compound	space group	system	method	defect formation energy [eV]
triclinic SrRu2O4	P1	neutral Ru monovacancy, Ru-rich	ML-r2SCAN+rVV10	0.43
hexagonal LaGaBi2	P6/mmm	neutral Ga monovacancy, Ga-rich	ML-r2SCAN+rVV10	0.81